Machine-learning estimates, not calculations

formula, method, remark, work of separation per unit area [J m-2]
W(111) [Im-3m]/RbErO2(0001) [R-3m], ML-predicted r2SCAN+rVV10, this method failed a lab check: work of separation, 0.43
Zr3Al3C5(0001) [P63/mmc]/ZrSiO4(100) [I41/amd], ML-predicted r2SCAN+rVV10, this method failed a lab check: work of separation, 1.83
V3B4(001) [Immm]/Y2BiO2(001) [I4/mmm], ML-predicted r2SCAN+rVV10, -, 2.52
P63/mmc Nb2GaC(0001) on Fm-3m YB12(111), ML-predicted r2SCAN+rVV10, -, 8.2
CaAg(010) [Cmcm]/BP(110) [F-43m], ML-predicted r2SCAN+rVV10, this method failed a lab check: work of separation, 1.64
F-43m GaN(110) on P-3m1 PtS2(0001), ML-predicted r2SCAN+rVV10, -, 0.48
V(110) [Im-3m]/TiSi2(001) [Fddd], ML-predicted r2SCAN+rVV10, -, 5.05
HfSi(001) [Pnma]/WC(10-10) [P-6m2], ML-predicted r2SCAN+rVV10, -, 3.26